formula  space group  case  theory  remark  result
CsSeO2F  #62  Tm_Cs defect, growth conditions giving the lowest defect formation energy  ML-r2SCAN with HSE06 band edges  further charges may be stable  formation energy with Fermi level in mid gap 3.50 eV
NiSi64  R-3m  As on Si's site  an ML model of the study of a defect (r2SCAN, against HSE06's band edges)  further charges may be stable  defect's formation energy in mid-gap, under the growth that favours it 0.45 eV
Ga27As26N  #1  Pm_Ga defect, growth conditions giving the lowest defect formation energy  ML-r2SCAN with HSE06 band edges  further charges may be stable  formation energy with Fermi level in mid gap 2.15 eV
Zn2TeSe  #8  Li_Zn defect, growth conditions giving the lowest defect formation energy  ML-r2SCAN+rVV10 with HSE06 band edges  further charges may be stable  formation energy with Fermi level in mid gap -0.08 eV
ZnV2O6  #60  Nd_Zn defect, growth conditions giving the lowest defect formation energy  ML-r2SCAN with HSE06 band edges  further charges may be stable  formation energy with Fermi level in mid gap 0.84 eV
PbTe  #225  Cu_i defect, growth conditions giving the lowest defect formation energy  ML-r2SCAN+rVV10 with HSE06 band edges  further charges may be stable  formation energy with Fermi level in mid gap 0.81 eV
indium titanate  Pnma, orthorhombic  substitutional Er on the In site, defect formation energy minimized over growth conditions  ML-r2SCAN with HSE06 band edges  further charges may be stable  formation energy with Fermi level in mid gap 0.17 eV
YGa3H9C8N5  #29  Er_Y defect, growth conditions giving the lowest defect formation energy  ML-r2SCAN with HSE06 band edges  further charges may be stable  formation energy with Fermi level in mid gap 0.29 eV